La$_6$ZrSiO$_{12}$ (R-3)
functional: ML-r²SCAN
hole mass: 4.6 m_e

Tl$_3$Mn/a-Al$_2$O$_3$ interface
functional: ML-r²SCAN
remark: a learned potential made the glass
unrelaxed work of separation: 0.30 J/m²

Ta$_{0.42}$Ti$_{0.3}$Nb$_{0.19}$Si$_{0.09}$O$_x$ glass
functional: ML-r2SCAN+rVV10
remark: a learned potential made the glass
formation energy: -3.05 eV/atom

Ga4ScP5 (R3m), interstitial P, in the growth that favours it most
functional: ML-r2SCAN+rVV10 with HSE06 band edges
remark: further charges may be stable
formation energy with Fermi level in mid gap: 2.29 eV

Ba$_3$Al$_3$P$_5$ (R-3c), Ba vacancy defect
functional: ML-r2SCAN+rVV10 with HSE06 band edges
remark: further charges may be stable
transition level above valence band (0/-1): 0.30 eV

AgLuSe$_2$ (P-3m1), (10-12) slab
functional: ML-r2SCAN+rVV10
ionization potential: 5.37 eV

Al3AsSe2S (Cm), As on Al's site, in the growth that favours it most
functional: ML-r2SCAN+rVV10 with HSE06 band edges
remark: further charges may be stable
formation energy with Fermi level in mid gap: 1.69 eV

Na$_3$PO$_4$ (C2/c), (11-1) slab, from the bulk band edges
functional: ML-r²SCAN
ionization potential: 5.09 eV